Estimated by a model fitted to DFT

Crystal, Method, Remark, Result
orthorhombic perovskite-structured CaTiO3(001) covered by Al(001), ML-estimated r2SCAN+rVV10, this method failed a lab check: a work of adhesion's change between two substrates, work of interfacial separation per unit area 1.1 J m-2
Th(100) on BaO(100), ML-estimated r2SCAN+rVV10, this method failed a lab check: work of separation, interface separation energy 0.99 J m-2
Pd(100) on TaNi2(110), ML-estimated r2SCAN+rVV10, -, interface separation energy 4.75 J m-2
CaSO4(100) on AgGaTe2(101), ML-estimated r2SCAN+rVV10, -, interface separation energy 0.22 J m-2
P63/mmc Dy(10-11) on P42/nmc HfO2(101), ML-estimated r2SCAN+rVV10, this method failed a lab check: work of separation, interface separation energy 2.18 J m-2
TmIn3(110) on CuGaS2(110), ML-estimated r2SCAN+rVV10, this method failed a lab check: work of separation, interface separation energy 1.26 J m-2
HoTl(100) on MoSi2(001), ML-estimated r2SCAN+rVV10, -, interface separation energy 3.45 J m-2
Ti3Ge(101) on ZnSnF6(01-12), ML-estimated r2SCAN+rVV10, this method failed a lab check: work of separation, interface separation energy 3.64 J m-2
V2C(010) on TiTc(110), ML-estimated r2SCAN+rVV10, -, interface separation energy 5 J m-2
Fm-3m Ag(110) on Pm-3m RuAl(111), ML-estimated r2SCAN+rVV10, -, interface separation energy 2.86 J m-2
Im-3m Mo(100) on I4/mmm NbPd3(101), ML-estimated r2SCAN+rVV10, -, interface separation energy 5.26 J m-2
Pnma Ni3B(010) on P42/mnm TaO2(100), ML-estimated r2SCAN+rVV10, -, interface separation energy 2.41 J m-2